# Estimates from a network trained on simulations

According to ML-r²SCAN, a (10-10) slab of trigonal Sn2S [P-3m1, no. 164] has a workfunction of 4.17 eV.
At the ML-r²SCAN+rVV10 level, a (11-20) slab of hexagonal Ti3Os3SiP2 [P-62m, no. 189] shows a workfunction of 4.19 eV.
According to ML-r²SCAN, a (110) slab of cubic Ca4Sc4InGaPt4 [I23, no. 197] has a workfunction of 3.07 eV.
At the ML-r²SCAN level, a (10-14) slab of rhombohedral LaMg2Ni9 [R-3m, no. 166] shows a workfunction of 3.73 eV.
According to ML-r²SCAN, the (112) surface of NiPd4Al5 [P4/mmm] has a workfunction of 4.71 eV.
According to ML-r²SCAN+rVV10, a (0001) slab of trigonal Pd3As8 [P312, no. 149] has a workfunction of 4.95 eV.
At the ML-r²SCAN level, the (081) surface of W3Mo2B6 [Cmmm] shows a workfunction of 4.72 eV.
According to ML-r²SCAN, a (01-12) slab of rhombohedral MgCrC2 [R-3m, no. 166] has a workfunction of 3.97 eV.
According to ML-r²SCAN, the (114) surface of TiWGa2 [I4/mmm] has a workfunction of 4.26 eV.
At the ML-r²SCAN+rVV10 level, a (01-2) slab of triclinic Ca2InSbAs [P-1, no. 2] shows a workfunction of 3.70 eV.
At the ML-r²SCAN+rVV10 level, a (221) slab of cubic Mg3Fe [Pm-3n, no. 223] shows a workfunction of 3.60 eV.
According to ML-r²SCAN+rVV10, a (001) slab of tetragonal ScNb2Ac [I-4, no. 82] has a workfunction of 2.84 eV.
At the ML-r²SCAN level, the (100) surface of FeZn [Pmma] shows a workfunction of 4.63 eV.
According to ML-r²SCAN+rVV10, a (213) slab of tetragonal BaMn6ZnGe4 [I-4, no. 82] has a workfunction of 3.69 eV.
According to ML-r²SCAN, a (101) slab of tetragonal Ti12Pt2Au3S6O3 [P4/mmm, no. 123] has a workfunction of 3.90 eV.
According to ML-r²SCAN+rVV10, the (100) surface of Lu2ZrO [Cmmm] has a workfunction of 3.56 eV.
At the ML-r²SCAN level, the (001) surface of MoV2B4 [Immm] shows a workfunction of 4.07 eV.
At the ML-r²SCAN level, the (11-22) surface of Hf6Te [P-31m] shows a workfunction of 3.60 eV.
At the ML-r²SCAN level, a (110) slab of monoclinic BaHf9N12 [C2/m, no. 12] shows a workfunction of 2.24 eV.
According to ML-r²SCAN, a (100) slab of cubic MoIn [Pm-3m, no. 221] has a workfunction of 4.05 eV.
At the ML-r²SCAN level, a (001) slab of tetragonal Ti3As [P4_2/n, no. 86] shows a workfunction of 3.93 eV.
At the ML-r²SCAN+rVV10 level, the (001) surface of MoGe3P5 [P21/m] shows a workfunction of 5.33 eV.
According to ML-r²SCAN, a (101) slab of orthorhombic Nb6O [Fddd, no. 70] has a workfunction of 3.70 eV.
At the ML-r²SCAN level, the (100) surface of Ca3La3Si4 [Amm2] shows a workfunction of 2.51 eV.